A fitted model's guesses for real and hypothetical materials (not calculations).

When amorphous Si51P38La11 oxynitride with 27% N is calculated with ML-r²SCAN+rVV10 (remark: a learned potential made the glass), the mass density (ρ) is 3.08 g/cm³. When amorphous Sn₀.₇₇In₀.₁₆W₀.₀₇O₁.₉₉ is calculated with ML-r²SCAN+rVV10 (remark: a learned potential made the glass), the mass density (ρ) is 6.66 g/cm³. We ran ML-r²SCAN+rVV10 on amorphous Zr41Ge40Nb13Si6 oxide (remark: a learned potential made the glass) and found that its mass density (ρ) is 4.56 g/cm³. When amorphous Zr67N20In13 is calculated with ML-DFT (r2SCAN) (remark: a learned potential made the glass), the mass density (ρ) is 6.63 g/cm³.